Compound	Space group	Case	Theory	Remark	Result
orthorhombic Nb<sub>2</sub>SbO<sub>6</sub>F	#74	(110) facet	ML-r2SCAN meta-GGA	-	ionization potential (IP) 7.19 eV
Hg<sub>0.0625</sub>Mg<sub>0.9375</sub>Se/In<sub>0.8125</sub>Al<sub>0.1875</sub>As heterostructure (substrate: InP(001))	-	-	ML-HSE06 + spin-orbit coupling	this method failed a lab check	conduction band offset ΔE<sub>c</sub> (positive if lower in Hg<sub>0.0625</sub>Mg<sub>0.9375</sub>Se) -0.69 eV
melt-quenched amorphous B<sub>68</sub>H<sub>27</sub>N<sub>5</sub> (1.923 g/cm3)	-	-	ML-r2SCAN+rVV10	a learned potential made the glass	E-modulus 187 GPa
melt-quenched amorphous SiO<sub>2</sub>–La<sub>2</sub>O<sub>3</sub> (85.1 mol% SiO<sub>2</sub>, 14.9 mol% La<sub>2</sub>O<sub>3</sub>)	-	-	an ML model of a learned potential	-	ρ 3.32 g/cm³
FeMo on amorphous ZrO2	-	-	ML-r2SCAN meta-GGA	a learned potential made the glass; this method failed a lab check	eWF 4.11 eV
β-Al<sub>0.5</sub>Ga<sub>1.5</sub>O<sub>3</sub>/β-Al<sub>1.25</sub>In<sub>0.5</sub>Ga<sub>0.25</sub>O<sub>3</sub> heterostructure (substrate: β-Al<sub>1.25</sub>Ga<sub>0.75</sub>O<sub>3</sub>(001))	-	-	an ML model of a dielectric-dependent hybrid + spin-orbit coupling	this method failed a lab check	valence band offset ΔE<sub>v</sub> (positive if lower in β-Al<sub>1.25</sub>In<sub>0.5</sub>Ga<sub>0.25</sub>O<sub>3</sub>) -0.01 eV
I in Ni at 550 K	-	-	ML-r2SCAN meta-GGA	-	free energy of grain boundary segregation -1.33 eV
TaNi<sub>3</sub> on top of AlP(001)	-	-	ML-r2SCAN meta-GGA	-	specific interfacial energy 0.99 J m⁻²